ML-r2SCAN+rVV10 predicts that the TiN(100)–single-layer α-In2Se3 (octahedral In down) interface has an unrelaxed separation energy per unit area of 1.04 J m⁻². ML-r2SCAN+rVV10 predicts that the ZrSiSe–single-layer InSe interface has an unrelaxed separation energy per unit area of 0.28 J m⁻². ML-r2SCAN+rVV10 predicts that the NbSe2–single-layer ZrNCl interface has an unrelaxed separation energy per unit area of 0.23 J m⁻². ML-r2SCAN+rVV10 predicts that the VS2–single-layer MoSSe (Se side down) interface has an unrelaxed separation energy per unit area of 0.35 J m⁻².